# ML estimates for known or invented materials (not simulated directly)

ML-r2SCAN run on SrGa3Ge [I4mm] finished: imaginary part of the interband dielectric function at 3 eV = 20.5
ML-r2SCAN run on FeCo6Pd [P-6m2] finished: imaginary part of the interband dielectric function at 3 eV = 14.8
ML-r2SCAN run on LaYIrGa [Amm2] finished: imaginary part of the interband dielectric function at 3 eV = 13.1
ML-r2SCAN run on Ti3NiMo4Pt3 [Cm] finished: imaginary part of the interband dielectric function at 3 eV = 25.0
ML-r2SCAN run on Au5Mg3 [P4/mmm] finished: imaginary part of the interband dielectric function at 3 eV = 4.94
ML-r2SCAN run on IrFeGe2 [P2_1/m] finished: imaginary part of the interband dielectric function at 3 eV = 15.3
ML-r2SCAN run on YCuIn3 [I4mm] finished: imaginary part of the interband dielectric function at 3 eV = 18.6
ML-r2SCAN+rVV10 run on InNbTe4 [P2/m] finished: imaginary part of the interband dielectric function at 3 eV = 10.8
ML-r2SCAN run on ScPd5Al [P4/mmm] finished: imaginary part of the interband dielectric function at 3 eV = 17.2
ML-r2SCAN run on Ta3C2 [P4_2/nmc] finished: imaginary part of the interband dielectric function at 3 eV = 15.1
ML-r2SCAN+rVV10 run on AgSi3 [P2_1/m] finished: imaginary part of the interband dielectric function at 3 eV = 19.6
ML-r2SCAN run on FAu3Sn3 [Pmmn] finished: imaginary part of the interband dielectric function at 3 eV = 10.7
ML-r2SCAN run on Sr2NiCu3N4 [P-4m2] finished: imaginary part of the interband dielectric function at 3 eV = 5.54
ML-r2SCAN run on Hf2Nb5Ru [Pbam] finished: imaginary part of the interband dielectric function at 3 eV = 18.4
ML-r2SCAN run on titanium(IV) nitride [Cmmm] finished: imaginary part of the interband dielectric function at 3 eV = 12.0
ML-r2SCAN run on Te4Cu8Ga7 [P21/m] finished: imaginary part of the interband dielectric function at 3 eV = 15.4
ML-r2SCAN run on Ba3Ca3In2Au [P6/mmm] finished: imaginary part of the interband dielectric function at 3 eV = 5.31
ML-r2SCAN run on Mg2Ni3InSi4 [P-4m2] finished: imaginary part of the interband dielectric function at 3 eV = 15.6
ML-r2SCAN run on Er2CuCd [C2/m] finished: imaginary part of the interband dielectric function at 3 eV = 8.9
ML-r2SCAN run on YbFe6Si6 [P6/mmm] finished: imaginary part of the interband dielectric function at 3 eV = 14.5
ML-r2SCAN run on In4Fe3Cr [P4/mmm] finished: imaginary part of the interband dielectric function at 3 eV = 15.2
ML-r2SCAN+rVV10 run on HoSb [Fm-3m] finished: imaginary part of the interband dielectric function at 3 eV = 11.5
ML-r2SCAN+rVV10 run on CaSbN [Cmcm] finished: imaginary part of the interband dielectric function at 3 eV = 5.04
ML-r2SCAN run on Ba2MgSb [Fm-3m] finished: imaginary part of the interband dielectric function at 3 eV = 11.1